Values estimated by a neural network for materials that may not exist:

YSiTe in P4/nmm, tetragonal; ML-r2SCAN; ρ 5.37 g/cc
Y2Co5Si4 in Fmmm, orthorhombic; ML-r2SCAN; ρ 6.20 g/cc
Rb3Sr6Hf2Ag4As3Br18 in P21212, orthorhombic; ML-r2SCAN; ρ 4.53 g/cc
Tl2TaNb3O11 in P1, triclinic; ML-r2SCAN; ρ 7.02 g/cc
Ti2Ag5AuSeS6 in C2/m, monoclinic; ML-r2SCAN+rVV10; ρ 5.68 g/cc
Y2CoPt5 in Pbam, orthorhombic; ML-r2SCAN; ρ 14.8 g/cc
Pr2Sc4O9 in C2/m, monoclinic; ML-r2SCAN; ρ 5.05 g/cc
MnZr15O16 in Im-3m; ML-PBEsol; ρ 6.87 g/cc